Machine-learning estimates, not calculations

When Co2B(211) covered by FePt(101) is calculated with surrogate r²SCAN+rVV10, the work of separation is 3.9 J/m².
We ran surrogate r²SCAN+rVV10 on In4Te3(010) covered by Ba2PdF6(100) and found that its work of separation is 0.5 J/m².
We ran surrogate r²SCAN+rVV10 on C2/m CoGe(100) on Pmc21 AlGaN2(100) [wurtzite (11-20)] (remark: this method failed a lab check: work of separation) and found that its work of separation is 1.8 J/m².
When Ru(10-11) covered by Co2MnGa(110) is calculated with surrogate r²SCAN+rVV10, the work of separation is 5 J/m².
When KCl(100) covered by Mo2N(101) is calculated with surrogate r²SCAN+rVV10 (remark: this method failed a lab check: work of separation), the work of separation is 0.8 J/m².
We ran surrogate r²SCAN+rVV10 on TaSb2(20-1) covered by Cu(111) and found that its work of separation is 2.1 J/m².
We ran surrogate r²SCAN+rVV10 on Ta(110) covered by Ta5Ge3(110) and found that its work of separation is 4.5 J/m².
When Cmcm YGe(001) on P63/mcm Zr5Si3(10-10) is calculated with surrogate r²SCAN+rVV10, the work of separation is 2.7 J/m².
We ran surrogate r²SCAN+rVV10 on RbF(100) covered by BaS(100) and found that its work of separation is 0.3 J/m².
When GaP(110) covered by CsPbF3(110) is calculated with surrogate r²SCAN+rVV10, the work of separation is 0.5 J/m².
When SiC2N4(100) covered by CaTi2O4(001) is calculated with surrogate r²SCAN+rVV10 (remark: this method failed a lab check: work of separation), the work of separation is 2 J/m².
We ran surrogate r²SCAN+rVV10 on P63/mmc LiO(10-10) on Fm-3m Rb2O(110) and found that its work of separation is 0.9 J/m².
We ran surrogate r²SCAN+rVV10 on R-3 Pd20Te7(11-20) on F-43m AgI(110) (remark: this method failed a lab check: work of separation) and found that its work of separation is 0.8 J/m².
We ran surrogate r²SCAN+rVV10 on AlGaAs2(100) [zincblende (110)] covered by Ti3AlN(110) (remark: this method failed a lab check: work of separation) and found that its work of separation is 3.4 J/m².
When Fe(110) covered by Ag(111) is calculated with surrogate r²SCAN+rVV10, the work of separation is 2.8 J/m².
We ran surrogate r²SCAN+rVV10 on GeSe(100) covered by AlO2H(100) and found that its work of separation is 0.3 J/m².
When cubic CdSe(100) covered by TiW(100) [bcc (100)] is calculated with surrogate r²SCAN+rVV10 (remark: this method failed a lab check: work of separation), the work of separation is 2.5 J/m².
We ran surrogate r²SCAN+rVV10 on SrHg(100) covered by TaN(11-20) (P-62m) and found that its work of separation is 2.5 J/m².
When HfN(100) covered by CuAu(101) is calculated with surrogate r²SCAN+rVV10, the work of separation is 2.5 J/m².
We ran surrogate r²SCAN+rVV10 on LiI(111) covered by TiAl(101) (remark: this method failed a lab check: work of separation) and found that its work of separation is 0.6 J/m².
We ran surrogate r²SCAN+rVV10 on Hf2Te(100) covered by In(101) and found that its work of separation is 1.4 J/m².
When Im-3m Fe(110) on P4/nmm Bi2OS2(001) is calculated with surrogate r²SCAN+rVV10 (remark: this method failed a lab check: work of separation), the work of separation is 2.2 J/m².
We ran surrogate r²SCAN+rVV10 on TlI(001) covered by PtCoO2(11-20) (remark: this method failed a lab check: work of separation) and found that its work of separation is 0.9 J/m².
We ran surrogate r²SCAN+rVV10 on Cu2HgGeS4(110) covered by CrSi2(10-10) and found that its work of separation is 2.1 J/m².